ML-r2SCAN+rVV10 predicts that Mg₃Lu₂Se₆ [R3] (remark: without LO-TO splitting) has an ω_max(Γ) of 289 cm-1.
ML-r²SCAN predicts that NbVIrPt [Pmmm] has a K_0 of 254 GPa.